Surrogate-model predictions

Task: estimate the estimated r2SCAN+rVV10 result for Pnnm RuAs2(101) on Pm-3m BaZrO3(100).
Answer: work of separation per unit area 1.16 J m-2

Task: estimate the estimated r2SCAN+rVV10 result for tetragonal WSi2(001) on tetragonal Ag2BaGeS4(001) (remark: this method failed a lab check: work of separation).
Answer: work of separation per unit area 1.11 J m-2

Task: estimate the estimated r2SCAN+rVV10 result for Mn5Si3-type Ti5Si3(10-10) on hexagonal Re(0001).
Answer: work of separation per unit area 5.21 J m-2

Q: What does estimated r2SCAN+rVV10 give for face-centered cubic Pd(110) on monoclinic CoGe(100)?
A: The work of separation per unit area is 4.18 J m-2.

Task: estimate the estimated r2SCAN+rVV10 result for cubic GaAs(100) on cubic InP(100).
Answer: work of separation per unit area 2.37 J m-2

Q: What does estimated r2SCAN+rVV10 give for hexagonal ZnS(10-10) [4H polytype] on rhombohedral LaCuO2(01-12)?
A: The work of separation per unit area is 0.85 J m-2.

Q: What does estimated r2SCAN+rVV10 give for Fm-3m LaS(100) on P63/mmc YCuO2(11-20) (remark: this method failed a lab check: work of separation)?
A: The work of separation per unit area is 1.49 J m-2.

Q: What does estimated r2SCAN+rVV10 give for orthorhombic YGe3(010) on hexagonal InN(10-10) (remark: this method failed a lab check: work of separation)?
A: The work of separation per unit area is 2.31 J m-2.

Task: estimate the estimated r2SCAN+rVV10 result for cubic KCl(100) on cubic InAs(100).
Answer: work of separation per unit area 0.35 J m-2

Task: estimate the estimated r2SCAN+rVV10 result for rhombohedral MoB2(01-12) on hexagonal MgTe(10-10) (remark: this method failed a lab check: work of separation).
Answer: work of separation per unit area 1.52 J m-2

Q: What does estimated r2SCAN+rVV10 give for B2 PrCd(100) on cubic Sc3InN(100)?
A: The work of separation per unit area is 1.94 J m-2.

Task: estimate the estimated r2SCAN+rVV10 result for cubic LaCd(110) on hexagonal MoN(10-10).
Answer: work of separation per unit area 2.93 J m-2

Task: estimate the estimated r2SCAN+rVV10 result for trigonal PtSe2(0001) on tetragonal Nb21S8(100).
Answer: work of separation per unit area 1.74 J m-2

Task: estimate the estimated r2SCAN+rVV10 result for Fddd TiSi2(111) on Cmcm CaAg(111).
Answer: work of separation per unit area 1.75 J m-2

Task: estimate the estimated r2SCAN+rVV10 result for D8m W5Si3(110) on monoclinic TaSb2(10-1).
Answer: work of separation per unit area 2.05 J m-2

Q: What does estimated r2SCAN+rVV10 give for cubic RbBr(100) on rhombohedral MgCN2(01-12)?
A: The work of separation per unit area is 0.4 J m-2.

Q: What does estimated r2SCAN+rVV10 give for Fd-3m CoCr2O4(110) on P213 ZrOS(110)?
A: The work of separation per unit area is 1.93 J m-2.

Task: estimate the estimated r2SCAN+rVV10 result for hexagonal Co(10-10) on tetragonal CuGaS2(110) (remark: this method failed a lab check: work of separation).
Answer: work of separation per unit area 1.86 J m-2

Q: What does estimated r2SCAN+rVV10 give for rhombohedral NaTmS2(0001) on trigonal InSiTe3(0001)?
A: The work of separation per unit area is 0.28 J m-2.

Q: What does estimated r2SCAN+rVV10 give for β-Co(111) on tetragonal MoO2(100)?
A: The work of separation per unit area is 1.92 J m-2.

Task: estimate the estimated r2SCAN+rVV10 result for Pnma SrCaSn(100) on P-31m Li2ZrF6(10-10).
Answer: work of separation per unit area 0.52 J m-2

Task: estimate the estimated r2SCAN+rVV10 result for delafossite PtCoO2(0001) on rhombohedral Bi(0001).
Answer: work of separation per unit area 2.48 J m-2

Task: estimate the estimated r2SCAN+rVV10 result for orthorhombic IrGe(001) on body-centered cubic Na(110).
Answer: work of separation per unit area 1.57 J m-2

Task: estimate the estimated r2SCAN+rVV10 result for tetragonal TiAl(110) on tetragonal InGaP2(100) [zincblende (110)] (remark: this method failed a lab check: work of separation).
Answer: work of separation per unit area 2.05 J m-2